# Surrogate-model predictions for real and hypothetical materials

1. TaSc2 (P6222): ML-r²SCAN, quasi-harmonic to first order average linear CTE at room temperature (r2SCAN) 8 10⁻⁶/K
2. In3Zr2HfF21 (No. 71): ML-r²SCAN+U+rVV10 predicted bandgap 6.1 eV